{"compound": "CoBr2O6", "space_group": "P21", "method": "ML-r2SCAN+U", "atomic volume [Å3/atom]": 14.4}
{"compound": "Ti-Zn-Ga compound TiZn3Ga3", "space_group": "R-3m", "method": "ML-r²SCAN", "intensity reflection coefficient at 650 nm [%]": 49.6}